Estimates, from a fitted model

# ML-estimated highest phonon frequency [cm⁻¹]; ML-estimated thermal conductivity λ [W/(cm K)]; ML-estimated volume per atom V₀ [Å³/atom]; ML-estimated Debye temperature [K]; ML-estimated compression modulus [GPa]
BeGa<sub>2</sub>C<sub>2</sub> = 810 0.195 10.71 669 157
Ti(SeO<sub>4</sub>)<sub>2</sub> = 1006 0.0287 13.16 384 44.4
La12YbMo4 = 179 0.0091 31.6 154 39.3
Sr3B2O7 = 1310 0.0233 13.80 338 72
Na<sub>2</sub>VF<sub>7</sub> = 746 0.0160 13.82 307 25.1
BaCaAs<sub>2</sub> = 246 0.0148 30.7 239 42.2
TiTlSbO<sub>5</sub> (Pna2<sub>1</sub>, #33) = 893 0.0181 14.69 353 84
ZnAg2O2 = 565 0.0172 13.83 215 102
P<sub>2</sub>CuSi<sub>3</sub> = 522 0.097 18.10 522 97
Tl10Hg3F16 = 377 0.0056 19.69 130 30.0
SrCdCu<sub>2</sub>S<sub>4</sub> = 346 0.0124 21.0 269 60
CaIr0.2Pt0.8O3 = 669 0.051 11.46 377 159
Ir<sub>2</sub>CoO<sub>4</sub> = 647 0.090 11.20 345 211
ScSb0.9Bi2.1 = 168 0.142 28.4 148 50.0
K<sub>3</sub>Ru<sub>0.2</sub>Pr<sub>0.8</sub>Cl<sub>6</sub> = 274 0.0075 30.7 197 18.0
RbKPtC<sub>2</sub> (P-3m1, #164) = 1805 0.0256 25.1 211 36.4